Estimated by a model fitted to DFT

{"compound": "LuVO4 (100) on top of PtS2 (0001)", "method": "estimated r²SCAN+rVV10", "work of separation per unit area [J/m2]": 0.38}
{"compound": "Nb3Pt (111) on top of hexagonal ZnS (0001)A", "method": "estimated r²SCAN+rVV10", "remark": "this method failed a lab check: work of separation", "work of separation per unit area [J/m2]": 2.7}
{"compound": "BaH2 (001) on top of cubic GeTe (100)", "method": "estimated r²SCAN+rVV10", "work of separation per unit area [J/m2]": 0.63}
{"compound": "Fe (110) in contact with LiAlO2 (100)", "method": "estimated r²SCAN+rVV10", "remark": "this method failed a lab check: a work of adhesion's change between two substrates", "interface separation energy [J/m2]": 0.94}